Estimates for ideal, clean interfaces

Calculations on P-3m1 SnSe2(0001) on Fm-3m LiBr(100) with estimated r2SCAN+rVV10 yield a work of separation (WoS) of 0.19 J/m^2.
With estimated r2SCAN+rVV10, we obtain for a film of VIr₃(110) on CaAg(001) a work of separation (WoS) of 3.35 J/m^2.
With estimated r2SCAN+rVV10, we obtain for a film of barium fluoride (110) on magnesium silicide (110) a work of separation (WoS) of 1.03 J/m^2.
Calculations on a film of strontium hafnate (010) on calcium zirconate (010) with estimated r2SCAN+rVV10 yield a work of separation (WoS) of 3.07 J/m^2.
Calculations on a film of cobalt disilicide (111) on PtCoO₂(0001) with estimated r2SCAN+rVV10 yield a work of separation (WoS) of 5.58 J/m^2.
With estimated r2SCAN+rVV10, we obtain for P-421m BaS3(100) on P42/nmc HfO2(001) a work of separation (WoS) of 0.66 J/m^2.
With estimated r2SCAN+rVV10, we obtain for a film of Ca₃Ti₂O₇(110) on chromia(011̄2) a work of separation (WoS) of 1.9 J/m^2.
Calculations on a film of hexagonal zinc sulfide (0001)A on magnesium bromide (0001) with estimated r2SCAN+rVV10 yield a work of separation (WoS) of 0.13 J/m^2.